Surrogate-model predictions

Crystal; Functional; Remark; Interfacial work of separation [J m⁻²]
ScNi2(111) (Fd-3m) on Nb2O5(100) (C2/c); surrogate r²SCAN+rVV10; this method failed a lab check: work of separation; 2.4